Formula  Space group  Functional  Intraband plasma frequency [eV]
Sc2RuPt  Fm-3m, #225  ML-r2SCAN  3.78
Na3CaSi8  I41, #80  ML-r2SCAN  2.89
Mn6PoS8O3  R-3, #148  ML-r2SCAN  1.49
Cu3Ni2  C2/m  ML-r2SCAN  5.61